Estimates for ideal, clean interfaces

Formula  Method  Remark  Separation work [J m-2]
Fm-3m PbSe (100)/P-4m2 InGaSb2 (112) [zincblende (110)] interface  surrogate r²SCAN+rVV10  -  0.36
P63/mmc ZrNi3 (10-11)/R-3m RbLuO2 (10-14) interface  surrogate r²SCAN+rVV10  this method failed a lab check: work of separation  1.14
P3221 SiO2(10-10) on Cmc21 Ge2ON2(110)  surrogate r²SCAN+rVV10  -  3.31
Fd-3m Ge (111)/Pnma ScAlO3 (001) interface  surrogate r²SCAN+rVV10  -  1.18
P63/mmc Hf2S(10-10) on Pbcn W2C(101)  surrogate r²SCAN+rVV10  -  3.85
I4/mmm In(101) on P4/nmm LaOCl(001)  surrogate r²SCAN+rVV10  this method failed a lab check: work of separation  0.28
I4/mmm VNi3 (101)/Cmcm YGe (111) interface  surrogate r²SCAN+rVV10  -  3.38
Pm-3m HoRh (110)/P212121 Ag2SiO3 (010) interface  surrogate r²SCAN+rVV10  this method failed a lab check: work of separation  3.03
P4/mmm NbIr (100)/Pm-3m CoGa (110) interface  surrogate r²SCAN+rVV10  -  4.59
Pnma Nb2C(201) on P63/mmc AlTi4N3(0001)  surrogate r²SCAN+rVV10  -  4.63
Pm-3m LaPb3 (100)/Pm-3m NdB6 (111) interface  surrogate r²SCAN+rVV10  -  1.32
P4/mbm Nb3B2(110) on Pm-3n Nb3Ge(110)  surrogate r²SCAN+rVV10  -  5.44
F-43m InSb(110) on Pnma BaH2(011)  surrogate r²SCAN+rVV10  -  0.92
Fm-3m Ag (100)/Pnma Mg2SiO4 (101) interface  surrogate r²SCAN+rVV10  this method failed a lab check: work of separation  0.99
R-3m Sb (01-15)/Im-3m Fe (100) interface  surrogate r²SCAN+rVV10  -  2.6
I4/mmm Ba3In2O6(001) on P-3m1 La2O2S(01-11)  surrogate r²SCAN+rVV10  -  0.57
P63/mmc K3P (10-10)/P63/mmc Al5C3N (0001) interface  surrogate r²SCAN+rVV10  -  0.35
P-6m2 LiPd (10-10)/I4/mcm Mo5Si3 (110) interface  surrogate r²SCAN+rVV10  -  3.58
P63/mmc AuSn (0001)/Fm-3m CoSi2 (111) interface  surrogate r²SCAN+rVV10  -  2.23
Fm-3m K2Se (110)/Pnma GeSe (001) interface  surrogate r²SCAN+rVV10  -  0.52
Fm-3m Pt(111) on Cmcm Fe3Al2Si4(010)  surrogate r²SCAN+rVV10  -  4.4
I4/mcm Mo5Si3 (110)/Cmc21 Zn2PN3 (100) interface  surrogate r²SCAN+rVV10  this method failed a lab check: work of separation  1.94
P63/mmc Re(0001) on Pm-3m TmIn3(110)  surrogate r²SCAN+rVV10  -  2.81
R-3c Al2O3 (01-12)/I-42m Ag2BaGeS4 (110) interface  surrogate r²SCAN+rVV10  -  0.72
C2/m Ga2O3 (100)/Cmcm BaZnOS (010) interface  surrogate r²SCAN+rVV10  -  0.41
Fd-3m MgSc2S4 (110)/Cmcm Gd3NbO7 (100) interface  surrogate r²SCAN+rVV10  -  1.76
Pm-3m Ni3Ge (110)/P2/c ScNbO4 (010) interface  surrogate r²SCAN+rVV10  this method failed a lab check: work of separation  1.6
Fm-3m Ni (111)/P63/mmc Ti3Al (0001) interface  surrogate r²SCAN+rVV10  -  4.99
P42/mnm ZnF2 (101)/Fm-3m Rb2S (111) interface  surrogate r²SCAN+rVV10  -  0.39
P-3m1 TiTe2(0001) on P-3m1 Ba5Nb4O15(0001)  surrogate r²SCAN+rVV10  this method failed a lab check: work of separation  0.34
P6/mmm NbAu2 (11-20)/Pa-3 FeS2 (100) interface  surrogate r²SCAN+rVV10  this method failed a lab check: work of separation  1.99
Im-3m W (100)/P213 CoSi (100) interface  surrogate r²SCAN+rVV10  -  5.19